Learned estimates of DFT results for materials that may not exist (not first-principles results):

[ML-r2SCAN] trigonal Mg3Zn2As4 in P3, at a temperature of 300 K: lattice thermal conductivity = 1.62 W/(m K)
[ML-r2SCAN] orthorhombic SrSc6Nb2O15 in Pcca, at a temperature of 300 K: lattice thermal conductivity = 2.66 W/(m K)
[ML-r2SCAN] cubic calcium gallate (CaGa2O4) in Fd-3m, at a temperature of 300 K: lattice thermal conductivity = 6.7 W/(m K)
[ML-r2SCAN] rhombohedral Ca4GeSi in R-3m, at a temperature of 300 K: lattice thermal conductivity = 5.2 W/(m K)